The following values are all machine-learning estimates of the named functional's results, rather than calculations or measurements. Some random noise has been added.

For the Al interstitial paired with the Al interstitial in Si, surrogate HSE06 gives the binding energy E_b (neutral defects, energy released on pairing) as 0.5 eV.
The surrogate HSE06 data give the total binding energy (fully separated minus clustered, neutral charge states throughout) for a cluster of two In and two Te substituted next to a vacancy in diamond cubic Si as 8.47 eV.
For the Co_{Si}-Nb_{i} associate in Si, we find the surrogate HSE06 association energy for neutral pair from neutral constituents (energy cost of separating the pair) to be 2.33 eV.
Property: total vacancy-dopant binding energy; system: the SiZnV cluster in germanium (remark: all defects neutral); surrogate HSE06 value: about 0.9 eV.
For an extra titanium atom between lattice sites added to a monovacancy with four Te substituted in its first shell in diamond-cubic Ge (Fd-3m), surrogate HSE06 gives the capture energy (drop in energy on adding one neutral interstitial to the neutral cluster) as 1.4 eV.
Within surrogate HSE06, the interstitial trapping energy (energy before capture minus energy after, neutral charge states throughout) for interstitial hafnium added to a dopant-vacancy complex of composition N3V in elemental silicon comes to 2.3 eV.
With the surrogate HSE06 functional, the incremental binding energy (separate cluster and interstitial minus the combined complex, all neutral) for one chromium atom in an interstitial position bound to a monovacancy with three C substituted in its first shell in Si works out to about 2.9 eV.
Modelling a defect pair of a substitutional cobalt dopant and a substitutional gold dopant in α-Ge with surrogate HSE06, one finds that the binding energy (neutral pair from neutral constituents, positive = bound) is about 0.1 eV.
For a single gold interstitial added to the dopant-decorated vacancy MgV in diamond-cubic Ge, we find the surrogate HSE06 trapping energy (energy released when the neutral cluster binds one more neutral interstitial) to be about 3.7 eV.
We consider the Ru–W complex (Ru_i–W_Si) in Si-I, for which the surrogate HSE06 pairing energy (> 0 is attractive) for neutral pair from neutral constituents is 1.7 eV.
